ML estimates for real and hypothetical materials:

With ML-r²SCAN, we obtain for ZrO2 covered by In3Al (remark: a learned potential made the glass) a unrelaxed work of separation of 0.99 J/m². Calculations on the (311) surface of Sc3Ag2In (space group P4/mmm) with ML-RPBE yield an adsorption energy of H by RPBE of -0.75 eV. Calculations on a Co2Si(101) (Pnma)/YPO4(110) (I41/amd) Schottky contact with ML-r²SCAN+rVV10 with HSE06 band edges (remark: this method failed a lab check) yield an electron barrier of 3.18 eV. Calculations on CuCo2Se4 (space group C2/m) with ML-r²SCAN+rVV10 yield a predicted band gap of 0.00 eV. With ML-r²SCAN, we obtain for the (0 1 -1) surface plane of YFeW2O8 (space group P-1) a surface energy of 0.73 J/m². With ML-r²SCAN+rVV10, we obtain for 1L Sb2Te3 contacted by Ti3C2Cl2 a unrelaxed work of separation of 0.22 J/m². Calculations on Cs7K4RbIn4H24 (space group P-1) with ML-r²SCAN yield a hole mass of 4.3 m_e. With ML-r²SCAN+rVV10 with HSE06 band edges, we obtain for a TbHg(100) (Pm-3m)/CaO(100) (Fm-3m) Schottky contact (remark: this method failed a lab check; 4f levels left out) an electron barrier of 0.68 eV. Calculations on the Zr_La defect in BaLaAuSeS2 (space group Cmcm) with ML-r²SCAN+rVV10 with HSE06 band edges (remark: further charges may be stable) yield a transition level above valence band (+1/0) of 1.79 eV. Calculations on BaSnF6 (space group R-3) with ML-r²SCAN yield a predicted band gap of 6.45 eV. With ML-r²SCAN+rVV10, we obtain for 1L MoSe2 contacted by Pd(110) a unrelaxed work of separation of 1.47 J/m². With ML-r²SCAN+rVV10, we obtain for a film of W(110) (Im-3m) on RbNdSe2(10-11) (R-3m) (remark: this method failed a lab check) a work of separation of 1.15 J/m².